Estimated by a model fitted to DFT

At the estimated HSE06 level, the (Cl_O–Mn_i) defect complex in anatase TiO2 (remark: shallow levels aren't counted) shows a (+4/+3) transition level below the conduction band of 1.77 eV.

According to surrogate HSE06, the (Ti_W–Li_i) defect complex in 2H-WSe2 in No. 194 (remark: shallow levels aren't counted) has a (0/-1) acceptor level above the valence band of 0.26 eV.

According to estimated HSE06, B_i diffusion in cuprite Cu2O (q = +3) has a migration barrier of 1.09 eV.

According to surrogate HSE06, the (Sc_Si–Ni_i) defect complex in HfSiO4 in No. 141 has a complex binding energy for Sc_Si (q = -1) + Ni_i (q = +1) → (Sc_Si-Ni_i) (q = 0) (> 0 is attractive) of 0.78 eV.